Among its properties, Ga3Eu5 (I4/mcm) has an ML-estimated c-axis lattice constant of 0.977 nm.
Among its properties, V0.19Ta0.81B2 (P6/mmm) has an ML-estimated c-axis lattice constant of 0.4197 nm.
Among its properties, La0.79Y0.21Cu2 (P6/mmm) has an ML-estimated c-axis lattice constant of 0.4597 nm.